{"compound": "R-3m PtTe(0001) on Pmc21 AlGaN2(010) [wurtzite (10-10)]", "method": "ML-r²SCAN+rVV10 with HSE06 band edges", "remark": "this method failed a lab check", "n-type barrier height [eV]": 2.5}
{"compound": "YSi2(001) (I4_1/amd)/CaCrO4(100) (I4_1/amd) Schottky contact", "method": "ML-r²SCAN+rVV10 with HSE06 band edges", "remark": "this method failed a lab check", "n-type barrier height [eV]": 0.3}
{"compound": "V2AlC(0001) (P6_3/mmc)/SrSe(100) (Fm-3m) Schottky contact", "method": "ML-r²SCAN+rVV10 with HSE06 band edges", "remark": "this method failed a lab check", "n-type barrier height [eV]": 0.1}
{"compound": "W2C(010) (Pbcn)/Mg3Sb2(0001) (P-3m1) Schottky contact", "method": "ML-r²SCAN+rVV10 with HSE06 band edges", "remark": "this method failed a lab check", "n-type barrier height [eV]": 0.0}
{"compound": "NbIr3(100) (Pm-3m)/MgAl2O4(100) (Fd-3m) Schottky contact", "method": "ML-r²SCAN+rVV10 with HSE06 band edges", "remark": "this method failed a lab check", "n-type barrier height [eV]": 3.1}
{"compound": "Im-3m Nb(110) on F-43m BSb(110)", "method": "ML-r²SCAN+rVV10 with HSE06 band edges", "remark": "this method failed a lab check", "n-type barrier height [eV]": 0.9}
{"compound": "SmRh(100) (Pm-3m)/AgInO2(01-12) (R-3m) Schottky contact", "method": "ML-r²SCAN+rVV10 with HSE06 band edges", "remark": "this method failed a lab check; 4f levels left out", "n-type barrier height [eV]": -0.3}
{"compound": "SrPd2(110) (Fd-3m)/AgBr(100) (Fm-3m) Schottky contact", "method": "ML-r²SCAN+rVV10 with HSE06 band edges", "remark": "this method failed a lab check", "n-type barrier height [eV]": 0.4}
{"compound": "W(100) (Pm-3n)/Rb2P3(011) (Fmmm) Schottky contact", "method": "ML-r²SCAN+rVV10 with HSE06 band edges", "remark": "this method failed a lab check", "n-type barrier height [eV]": 0.9}
{"compound": "P63/mmc Ru(10-11) on Cm B4C(010)", "method": "ML-r²SCAN+rVV10 with HSE06 band edges", "remark": "this method failed a lab check", "n-type barrier height [eV]": 2.4}
{"compound": "NdSb(100) (Fm-3m)/Y3Al5O12(110) (Ia-3d) Schottky contact", "method": "ML-r²SCAN+rVV10 with HSE06 band edges", "remark": "this method failed a lab check; 4f levels left out", "n-type barrier height [eV]": 2.0}
{"compound": "Au(100) (Fm-3m)/GaSe(0001) (P6_3/mmc) Schottky contact", "method": "ML-r²SCAN+rVV10 with HSE06 band edges", "remark": "this method failed a lab check", "n-type barrier height [eV]": 0.7}
{"compound": "NbIr3(100) (Pm-3m)/AgCoO2(10-10) (P6_3/mmc) Schottky contact", "method": "ML-r²SCAN+rVV10 with HSE06 band edges", "remark": "this method failed a lab check", "n-type barrier height [eV]": 1.2}
{"compound": "MoGe2(101) (Pnma)/CdS(110) (F-43m) Schottky contact", "method": "ML-r²SCAN+rVV10 with HSE06 band edges", "remark": "this method failed a lab check", "n-type barrier height [eV]": 0.1}
{"compound": "LaGa2(0001) (P6/mmm)/AgAlTe2(101) (I-42d) Schottky contact", "method": "ML-r²SCAN+rVV10 with HSE06 band edges", "remark": "this method failed a lab check", "n-type barrier height [eV]": 0.7}
{"compound": "Ti(10-10) (P6_3/mmc)/MgCN2(01-12) (R-3m) Schottky contact", "method": "ML-r²SCAN+rVV10 with HSE06 band edges", "remark": "this method failed a lab check", "n-type barrier height [eV]": 1.7}
{"compound": "HfTe3(001) (P2_1/m)/CsH(100) (Fm-3m) Schottky contact", "method": "ML-r²SCAN+rVV10 with HSE06 band edges", "remark": "this method failed a lab check", "n-type barrier height [eV]": 2.9}
{"compound": "Pm-3m NiAl(111) on P63/mmc BN(0001)", "method": "ML-r²SCAN+rVV10 with HSE06 band edges", "remark": "this method failed a lab check", "n-type barrier height [eV]": 2.3}
{"compound": "Pm-3m BaNbO3(110) on P42/mnm CoF2(100)", "method": "ML-r²SCAN+rVV10 with HSE06 band edges", "remark": "this method failed a lab check", "n-type barrier height [eV]": 1.9}
{"compound": "P6/mmm YB2(11-20) on Pbca PdS2(001)", "method": "ML-r²SCAN+rVV10 with HSE06 band edges", "remark": "this method failed a lab check", "n-type barrier height [eV]": 0.4}
{"compound": "Tl(10-10) (P6_3/mmc)/LiCoO2(10-14) (R-3m) Schottky contact, lattice match 2", "method": "ML-r²SCAN+rVV10 with HSE06 band edges", "remark": "this method failed a lab check", "n-type barrier height [eV]": 1.8}
{"compound": "MnSb(10-11) (P6_3/mmc)/AgScSe2(10-12) (P-3m1) Schottky contact", "method": "ML-r²SCAN+rVV10 with HSE06 band edges", "remark": "this method failed a lab check", "n-type barrier height [eV]": 0.4}
{"compound": "Sb(0001) (R-3m)/YN(100) (Fm-3m) Schottky contact", "method": "ML-r²SCAN+rVV10 with HSE06 band edges", "remark": "this method failed a lab check", "n-type barrier height [eV]": 0.3}
{"compound": "Cmcm CrB(010) on P4/nmm SnO(001)", "method": "ML-r²SCAN+rVV10 with HSE06 band edges", "remark": "this method failed a lab check", "n-type barrier height [eV]": -0.1}
{"compound": "PtSe2(0001) (P-3m1)/ThO2(111) (Fm-3m) Schottky contact, lattice match 2", "method": "ML-r²SCAN+rVV10 with HSE06 band edges", "remark": "this method failed a lab check", "n-type barrier height [eV]": 4.0}
{"compound": "Fm-3m ScS(100) on I-42d AgInTe2(110)", "method": "ML-r²SCAN+rVV10 with HSE06 band edges", "remark": "this method failed a lab check", "n-type barrier height [eV]": 0.2}
{"compound": "Al(100) (Fm-3m)/Tb2O2Te(103) (I4/mmm) Schottky contact", "method": "ML-r²SCAN+rVV10 with HSE06 band edges", "remark": "this method failed a lab check; 4f levels left out", "n-type barrier height [eV]": 0.4}
{"compound": "CuTe(001) (Pmmn)/HfZrO4(110) (P-1) [baddeleyite (110)] Schottky contact", "method": "ML-r²SCAN+rVV10 with HSE06 band edges", "remark": "this method failed a lab check", "n-type barrier height [eV]": 3.5}
{"compound": "P63/mcm Nb5N6(10-10) on Fm-3m SnTe(100), fit 3", "method": "ML-r²SCAN+rVV10 with HSE06 band edges", "remark": "this method failed a lab check", "n-type barrier height [eV]": 0.2}
{"compound": "TiSe2(0001) (P-3m1)/La2Si2O7(011) (P2_1/c) Schottky contact", "method": "ML-r²SCAN+rVV10 with HSE06 band edges", "remark": "this method failed a lab check", "n-type barrier height [eV]": 5.6}
{"compound": "Pm-3m Ti3AlN(100) on Fm-3m HgF2(111)", "method": "ML-r²SCAN+rVV10 with HSE06 band edges", "remark": "this method failed a lab check", "n-type barrier height [eV]": -0.2}
{"compound": "Th(110) (Fm-3m)/MgGeP2(101) (I-42d) Schottky contact", "method": "ML-r²SCAN+rVV10 with HSE06 band edges", "remark": "this method failed a lab check", "n-type barrier height [eV]": 0.6}